amorphous Si35Sb15Se17Te33 by ML-r²SCAN+D3 (remark: a learned potential made the glass) → ΔE_form -0.04 eV atom⁻¹
titanium tantalum nitride Ti₃TaN (space group Pm-3m, #221) by ML-PBEsol+SOC → intrinsic resistivity at 300 K 25.6 μΩ cm
CsFO₄PbPo (space group P-1, #2) by ML-r2SCAN meta-GGA → shear modulus 14.2 GPa
a-Al₀.₆₄Hf₀.₃₆O₀.₈₄N₀.₅₆ by ML-r2SCAN meta-GGA (remark: a learned potential made the glass) → static dielectric constant ε0 14.3